These calculated values have been blurred a little, so none is exact.

The approximate DFT-HSE06 prediction for the solute segregation energy ΔE_seg referenced to a bulk-like site in Si of Pb incorporated on Ge or Si sites at the boundary between the Si0.75Ge0.25 layer and the underlying Si(001) (1.69×10¹⁴/cm²) (remark: the alloy is an ordered stand-in) is -0.04 eV.
With approximate DFT-r2SCAN, the solute segregation energy ΔE_seg referenced to a bulk-like site in Si for Sb incorporated on Ge or Si sites at the boundary between the Si0.5Ge0.5 layer and the underlying Si(110) (1.19×10¹⁴/cm²) (remark: the alloy is an ordered stand-in) is about 0.01 eV.
With approximate DFT-HSE06, the E_seg (relative to bulk GaAs) for cadmium substituted for aluminum or gallium at the interface between Al0.25Ga0.75As and the GaAs(001) substrate (1.56×10¹⁴/cm²) is 0.0 eV.
The approximate DFT-r2SCAN prediction for the solute segregation energy ΔE_seg referenced to a bulk-like site in Ge of interstitial F at the Ge/Si(001) interface (1.69×10¹⁴/cm²) is about -0.03 eV.
For the E_seg (relative to bulk Al0.25Ga0.75As) for Mg in place of Al or Ga at the interface of Al0.25Ga0.75As on GaAs(001) (0.78×10¹⁴ per cm²), the approximate DFT-r2SCAN value is about -0.08 eV.
The E_seg (relative to bulk GaN) that approximate DFT-r2SCAN assigns to carbon substituted for nitrogen at the interface of AlN grown on GaN(0001) (2.85×10¹⁴/cm²) is about 0.01 eV.
Next is Sb in place of As or P at the interface of In0.5Ga0.5P on GaAs(001) (1.56×10¹⁴ per cm²), where approximate DFT-r2SCAN puts the E_seg (relative to bulk GaAs) at 0.0 eV.
In this work, the E_seg (relative to bulk Al0.25Ga0.75As) for Se in place of As at the interface of Al0.25Ga0.75As on GaAs(001) (1.56×10¹⁴ per cm²) at the approximate DFT-r2SCAN level is about 0.05 eV.
For the solute segregation energy ΔE_seg referenced to a bulk-like site in Ge for O as an interstitial at the interface of Ge on Si(110) (0.8×10¹⁴ per cm²), the approximate DFT-r2SCAN value is about -1.54 eV.
The E_seg (relative to bulk In0.25Ga0.75As) that approximate DFT-r2SCAN assigns to phosphorus substituted for arsenic at the interface of In0.25Ga0.75As grown on GaAs(001) (1.56×10¹⁴/cm²) is about 0.02 eV.
As for boron substituted for aluminum or gallium at the interface between AlAs and the GaAs(001) substrate (1.56×10¹⁴/cm²), the E_seg (relative to bulk GaAs) with approximate DFT-HSE06 comes out at about -0.01 eV.
Turning to indium substituted for aluminum or gallium at the interface between AlAs and the GaAs(001) substrate (1.56×10¹⁴/cm²), the approximate DFT-r2SCAN E_seg (relative to bulk GaAs) amounts to about -0.1 eV.
For the solute segregation energy ΔE_seg referenced to a bulk-like site in Ge for As in place of Ge or Si at the interface of Ge on Si0.25Ge0.75(001) (0.79×10¹⁴ per cm²) (remark: the alloy is an ordered stand-in), the approximate DFT-r2SCAN value is 0.0 eV.
Estimated E_seg (relative to bulk Al0.5Ga0.5As) for the Al0.5Ga0.5As/GaAs(001) heterojunction with an interfacial Cl interstitial (1.56×10¹⁴/cm²) (approximate DFT-HSE06): 0.0 eV.
Based on approximate DFT-r2SCAN, the E_seg (relative to bulk GaSb) for germanium substituted for gallium at the interface of InAs grown on GaSb(001) (1.33×10¹⁴/cm²) is estimated at 0.00 eV.
For Ge on (001)-oriented Si0.25Ge0.75 with Pb occupying Ge or Si lattice sites at the interface (0.79×10¹⁴/cm²) (remark: the alloy is an ordered stand-in), the E_seg (relative to bulk Si0.25Ge0.75) at the approximate DFT-r2SCAN level of theory is about -0.02 eV.
The approximate DFT-r2SCAN prediction for the solute segregation energy ΔE_seg referenced to a bulk-like site in Si of B_Ge or B_Si at the Ge/Si(001) interface (1.69×10¹⁴/cm²) is -0.3 eV.
